Surrogate-model predictions

bcc W(100)/bcc Nb(110) stack by ML-predicted r2SCAN+rVV10 => work of separation 5.26 J/m²
fcc Al(100)/hexagonal Nb5N6(10-10) stack by ML-predicted r2SCAN+rVV10 => work of separation 2.96 J/m²
CsCl-type TmTl(111)/tetragonal CuAu(101) stack by ML-predicted r2SCAN+rVV10 => work of separation 2.43 J/m²
bcc Cs(110)/orthorhombic Sc2S3(001) stack by ML-predicted r2SCAN+rVV10 (remark: this method failed a lab check: work of separation) => work of separation 0.74 J/m²
hexagonal Mg(0001)/trigonal GeO2(10-10) stack by ML-predicted r2SCAN+rVV10 (remark: this method failed a lab check: work of separation) => work of separation 2.8 J/m²
P4/mmm CoPt(001) on P4/mmm K2PtCl4(001) by ML-predicted r2SCAN+rVV10 (remark: this method failed a lab check: work of separation) => work of separation 0.16 J/m²
TiSi2(001) (Cmcm)/tetragonal Sr2ZnN2(110) stack by ML-predicted r2SCAN+rVV10 (remark: this method failed a lab check: work of separation) => work of separation 1.49 J/m²
hexagonal Ti(10-11)/tetragonal LaOBr(001) stack by ML-predicted r2SCAN+rVV10 (remark: this method failed a lab check: work of separation) => work of separation 0.72 J/m²
Fm-3m ScB12(111) on Pm-3m YAg(111) by ML-predicted r2SCAN+rVV10 => work of separation 3.83 J/m²
rock-salt HoAs(100)/rhombohedral Zr3O(0001) stack by ML-predicted r2SCAN+rVV10 => work of separation 2.56 J/m²
monoclinic Hf2Te(001)/trigonal CaCd2As2(0001) stack by ML-predicted r2SCAN+rVV10 (remark: this method failed a lab check: work of separation) => work of separation 0.74 J/m²
tetragonal W5Si3(100)/cubic BAs(110) stack by ML-predicted r2SCAN+rVV10 (remark: this method failed a lab check: work of separation) => work of separation 1.86 J/m²